formula & symmetry & system & method & remark & defect formation energy of the 0 charge state for E$_F$ at the valence band edge [eV] \\
\hline
monoclinic Hf$_2$PdO$_6$ & C2/m, #12 & H$_{O}$, under the most favorable growth conditions for the defect & ML-r2SCAN+rVV10 with HSE06 band edges & further charges may be stable & 1.6 \\
orthorhombic SrS$_3$ (strontium trisulfide) & Aea2, #41 & F$_{S}$, under the most favorable growth conditions for the defect & ML-r2SCAN+rVV10 with HSE06 band edges & further charges may be stable & 1.2 \\
ScAsSe3 & Pbcn & Cl on Se's site, in the growth that favours it most & ML-r2SCAN+rVV10 with HSE06 band edges & further charges may be stable & 1.0 \\
cubic InGa$_3$P$_4$ & P-43m, #215 & S$_{P}$, under the most favorable growth conditions for the defect & ML-r2SCAN with HSE06 band edges & further charges may be stable & 1.5 \\
orthorhombic HfZrO$_4$ (HZO) & Cmmm, #65 & Al$_{Hf}$, under the most favorable growth conditions for the defect & ML-r2SCAN with HSE06 band edges & further charges may be stable & 2.6 \\
α-cadmium diphosphide & - & Ge$_{P}$, under the most favorable growth conditions for the defect & ML-r2SCAN with HSE06 band edges & further charges may be stable & 1.1 \\
monoclinic Sc$_2$Se$_3$ (scandium(III) selenide) & C2/m, #12 & Li$_{i}$, under the most favorable growth conditions for the defect & ML-r2SCAN with HSE06 band edges & further charges may be stable & 0.0 \\
BaGe4O9 & P321 & B on Ge's site, in the growth that favours it most & ML-r2SCAN with HSE06 band edges & further charges may be stable & 1.8 \\
trigonal InTiO$_3$ & P-31m, #162 & V$_{In}$, under the most favorable growth conditions for the defect & ML-r2SCAN with HSE06 band edges & further charges may be stable & 4.5 \\
orthorhombic Os$_2$Si$_3$ (osmium sesquisilicide) & Pbcn, #60 & As$_{Si}$, under the most favorable growth conditions for the defect & ML-r2SCAN with HSE06 band edges & further charges may be stable & 1.2 \\
rhombohedral AgRhO$_2$ & R-3m, #166 & O$_{i}$, under the most favorable growth conditions for the defect & ML-r2SCAN with HSE06 band edges & further charges may be stable & 2.5 \\
tetragonal Sn$_2$O(SeO$_4$) & P-42$_1$c, #114 & Te$_{O}$, under the most favorable growth conditions for the defect & ML-r2SCAN with HSE06 band edges & further charges may be stable & 2.9 \\